Estimates, from a fitted model

For each compound: ML-estimated formation enthalpy [eV/atom]; ML-estimated melting point T_m [kelvin]; ML-estimated bulk modulus K [GPa]; ML-estimated thermal conductivity [W/(m K)]; ML-estimated volume per atom [Å³]
Hg3GeBr8: -0.64 511 15 0.349 32.4
Cd2C3: 0.50 1117 80 12.0 14.44
LiLaF4: -4.1 1183 77 4.14 12.79
NaVWO6: -2.3 1143 65 2.47 13.06
Hg2NCl: -0.09 740 44 1.24 22.0
Co3Sn2Se0.56O1.44: -0.61 1211 120 2.12 14.20
dititanium oxide: -2.0 2332 190 27.6 12.22
Ti3SeO9: -2.5 1464 110 3.28 12.11
MoO: -1.4 1887 230 27.9 11.21
YBrO: -3.3 1657 43 3.88 20.2
RbCoO2: -1.5 1419 62 5.2 16.26
CaPd3: -0.54 1591 120 47.3 17.01
YTl2: -0.42 1274 58 15.7 25.9
Na4CrO5: -1.9 1014 38 2.64 13.70
In3Se4: -0.61 1096 39 3.66 25.9
ZnWO3: -1.9 1582 190 4.59 10.87
Mg0.93Cu0.07Ti2O5: -3.2 1917 170 5.1 11.43
Au2SiS5 [Pnnm]: -0.29 851 24 2.40 22.8
Cs2NaGdW2Cl18: -1.6 625 13 0.66 29.2
Sr2SnBr4O13: -0.9 831 35 1.17 16.14
AuO: -0.02 1020 80 8.0 14.35
MgCr2 [Fd-3m]: 0.12 1462 110 10.3 14.71
SbTe2: -0.08 820 35 6.0 32.0
Si0.98Sn0.02: -0.04 1512 90 45.1 20.4
CrPb [P4/mmm]: 0.16 1104 54 10.0 20.7
AgGe3: 0.09 644 73 14.8 20.1
manganese(II) phosphide: -0.56 1398 100 5.1 13.02
BaTl2Ir2Rh2: -0.15 1429 110 8.2 20.2
BeAs2Ge: -0.21 1392 78 37.1 19.59
ScH4S2O8N: -1.6 708 34 1.80 10.81
Ge4P2.438As0.212: -0.09 891 52 4.08 20.3
Na2SnF6: -2.9 980 31 3.46 14.23